In place of calculations or measurements, all entries below give a machine-learned model's estimate of what the named method would yield. Some random noise has been added.

In the ML-predicted HSE06 description of the Br_Se–Ge_Zn pair in ZnSe, the pairing energy for neutral defects (> 0 is attractive) is 0.9 eV.
The short answer is that the ML-predicted HSE06 binding energy (positive if they attract) (between neutral defects) for a Cu–P defect pair (Cu_W–P_S) in 2H-tungsten disulfide (P6_3/mmc) is 0.57 eV.
This section concerns the Ru-Mg pair (Ruᵢ–Mg_{Ge}) in Ge, whose binding energy (positive if they attract) (between neutral defects) in ML-predicted HSE06 is 2.1 eV.
The relaxed work of separation (impurity left on the energetically preferred surface) obtained with ML-predicted r2SCAN for the interface between CuAu (101) and TiSi (210) containing 6.2e14 C atoms per square centimetre (remark: not checked against measurements) is 1.59 J m⁻².
For the work of separation for the Os (0001)/Nb2O5 (110) interface with Si at an areal density of 10.9 nm^-2 (remark: not checked against measurements), the ML-predicted r2SCAN value is 0.9 J m⁻².
The short answer is that the ML-predicted r2SCAN interface segregation energy for Ti2Pd3 on Si (100) with one As atom in place of a host Si atom at the interface (remark: an idealized interface) is about -0.5 eV.
With ML-predicted r2SCAN, the segregation energy (minimum dopant energy over interface sites minus its energy within the semiconductor) for Se substituting for Si where Mo3Ge meets Si (110) (remark: an idealized interface) is -2.03 eV.
Checked the ML-predicted r2SCAN solute segregation energy (energy with the dopant at its preferred interface site less that with it in the semiconductor) for an extra Li atom between lattice sites at the junction of Pt and Ge (111) (remark: an idealized interface) and got about -1.3 eV.
This section concerns the Pd (111)/MoO2 (100) stack with Cl at a dose of 7.3e14 cm^-2 between the layers (remark: this method has passed no lab check, and failed one on pairs that react), whose relaxed work of separation in ML-predicted r²SCAN+rVV10 is 1.0 J m⁻².
